ML estimates for materials that may not exist (not simulated directly).

La3MgNi8 [R3m] by ML-r2SCAN meta-GGA => interband ε2 (1 eV) 47.5
In<sub>2</sub>NiYZn [P4/nmm] by ML-r2SCAN meta-GGA => interband ε2 (1 eV) 24.7
InNi<sub>6</sub>Ti [P4/mmm] by ML-r2SCAN meta-GGA => interband ε2 (1 eV) 57
C<sub>2</sub>Cr<sub>6</sub>Ga<sub>3</sub>N [C2/m] by ML-r2SCAN meta-GGA => interband ε2 (1 eV) 30.4
AgCrTi [P4/nmm] by ML-r2SCAN meta-GGA => interband ε2 (1 eV) 40.7
AuSSc<sub>4</sub>Te<sub>2</sub> [P2/m] by ML-r2SCAN+rVV10 => interband ε2 (1 eV) 19.5
C<sub>2</sub>Ru<sub>5</sub>Ta<sub>2</sub>Ti [P4/mbm] by ML-r2SCAN meta-GGA => interband ε2 (1 eV) 13.5
Pr5Ni3 [P63/mcm] by ML-r2SCAN+rVV10 => interband ε2 (1 eV) 42.9